formula & space group & case & theory & remark & result \\
\hline
calcium polonide & F-43m, cubic & - & ML-r2SCAN & - & r2SCAN electronic dielectric constant 4.37 \\
Zn4Te3Se & R3m, rhombohedral & indium substitutional on zinc & ML-HSE06 & further charges may be stable & (+1/0) thermodynamic transition level above the valence band edge 1.66 eV \\
Cu2ZnSiSe4 & P-42m & temperature: 300 & ML-r²SCAN+rVV10 & - & isotopically pure average lattice thermal conductivity at 300 K (r2SCAN, BTE) 5.9 W m⁻¹ K⁻¹ \\
Hg0.5Mg0.5S/AlAs heterostructure on GaAs(001) & - & - & ML-HSE06 + spin-orbit coupling & this method failed a lab check & Ev(Hg0.5Mg0.5S) - Ev(AlAs) -0.91 eV \\
Ag5PSe6 & C2/m, monoclinic & - & ML-r2SCAN & - & Drude plasma frequency 3.05 eV \\
Cd5Ge3 & P63/mcm, hexagonal & cadmium vacancy (Vac_Cd) diffusion, path: the easiest & ML-r²SCAN on a learned potential's paths & - & migration barrier 0.33 eV \\
bilayer PbBi2Se4 & - & - & ML-r²SCAN+rVV10 & this method failed a lab check & work of separation 0.294 J/m2 \\
Mg2SnSe4 & Pnma & Li on Sn's site & ML-r²SCAN with HSE06 band edges & further charges may be stable & acceptor ionization energy (0/-1) 0.88 eV \\
Ga5As4P & I-4m2, tetragonal & temperature: 300 & ML-r2SCAN & - & isotopically pure average lattice thermal conductivity at 300 K (r2SCAN, BTE) 35 W m⁻¹ K⁻¹ \\
ZnInCrS4 & Imma, orthorhombic & - & ML-r²SCAN+rVV10 & without LO-TO splitting & ω_max(Γ) 379 1/cm \\
amorphous Ti0.7Sc0.3O1.85 on Ge & - & - & ML-r²SCAN with hybrid band edges & a learned potential made the glass; this method failed a lab check & electron barrier height 1.37 eV \\
GaN (10-10) covered by Mg & - & - & ML-r²SCAN with HSE06 band edges & this method failed a lab check & ΦBn 1.21 eV \\
K3Ag3As2 & R-3m & C on As's site & ML-r²SCAN+rVV10 with HSE06 band edges & further charges may be stable & acceptor ionization energy (0/-1) 1.04 eV \\
RhAgP & Pnma & (100) surface & ML-r2SCAN & - & work function 4.64 eV \\
Pd2Bi5(11-1) slab & C2/c, monoclinic & - & ML-r2SCAN & - & work function 4.13 eV \\
Ba2Be2Cd2SeS10 & I-4, tetragonal & beryllium interstitial & ML-DD-RSH-CAM & further charges may be stable & (+1/0) thermodynamic transition level above the valence band edge 1.78 eV \\
Gd2Ni3Si & P63/mmc & - & ML-r²SCAN+rVV10 & - & shear modulus G 58 GPa \\
silver indium molybdate(201) slab & C222, orthorhombic & from the bulk band edges & ML-HSE06 & - & ionization energy 7.75 eV \\
CdSe (0001) covered by Rh2P & - & - & ML-r2SCAN & - & interface energy E_int 1.07 J/m2 \\
Li4TaNb3O12 & Pcca, orthorhombic & tantalum vacancy defect & ML-HSE06 & further charges may be stable & acceptor ionization energy (0/-1) 2.00 eV \\
Co2IrRu3 & Pmm2, orthorhombic & - & ML-r2SCAN & - & predicted electronic band gap 0.00 eV \\
Fm-3m TaN(100) on P2/c ScTaO4(110), fit 2 & - & - & ML-r²SCAN+rVV10 & this method failed a lab check & work of separation 1.62 J/m2 \\
Mg3O2S & Pnnm & - & ML-r²SCAN+rVV10 & - & electron band mass 0.34 m0 \\
WTi2Re(311) slab & Fm-3m, cubic & - & ML-r2SCAN & - & work function 3.86 eV \\
Rh (111) bonded to PbWO4 (101) (scheelite structure) & - & - & ML-r²SCAN+rVV10 & this method failed a lab check & work of separation 0.87 J/m2 \\
K3BS3(11-1) slab & C2/c, monoclinic & from the bulk band edges & ML-HSE06 & - & ionization energy 4.50 eV \\
NaNpS2(ZrS3) & Pmn21, orthorhombic & - & ML-HSE06 & - & ion-clamped dielectric constant 6.93 \\
Co3S(001) slab & Cmcm, orthorhombic & - & ML-r²SCAN+rVV10 & - & surface energy 1.00 J/m2 \\
P-3m1 HfSe2(0001) on R-3c AlF3(10-14) & - & - & ML-r²SCAN+rVV10 with HSE06 band edges & - & Ev(HfSe2) - Ev(AlF3) 6.97 eV \\
Gd7GaW7N22 & P21/c, monoclinic & - & ML-HSE06 & - & predicted electronic band gap 2.76 eV \\
amorphous Co64Ta28Te8 & - & - & ML-r2SCAN & a learned potential made the glass; the modulus is about 15% above a fully relaxed glass's & Young's modulus 141 GPa \\
CdSe (10-10) covered by HfNi2Si2 & - & - & ML-r2SCAN & - & interface energy E_int 0.88 J/m2 \\